Estimates for ideal, clean interfaces

ML-estimated r²SCAN+rVV10 gives I-4 Ni3P(110) on Pm-3m FeNi3(111) a work of separation of 3.61 J/m².

ML-estimated r²SCAN+rVV10 gives NiGe(101)/Tm(101̄0) a work of separation of 3.87 J/m².

ML-estimated r²SCAN+rVV10 gives AgMg(110) on a Si₃N₄(0001) (β-silicon nitride type) substrate (remark: this method failed its lab check) a work of separation of 1.72 J/m².

ML-estimated r²SCAN+rVV10 gives β-W(100)/CoSi(100) a work of separation of 4.65 J/m².

ML-estimated r²SCAN+rVV10 gives Bi₂Al₄O₉(100)/Sb₂Se₃(100) a work of separation of 0.34 J/m².

ML-estimated r²SCAN+rVV10 gives P6/mmm ScB2(0001) on Fd-3m Ge(111) (remark: this method failed a lab check: work of separation) a work of separation of 2.87 J/m².

ML-estimated r²SCAN+rVV10 predicts that CuInSe₂(110)/KPrS₂(101̄4) has a work of separation of 0.51 J/m².

ML-estimated r²SCAN+rVV10 gives Cu₃Al(021)/PdGe(101) a work of separation of 2.71 J/m².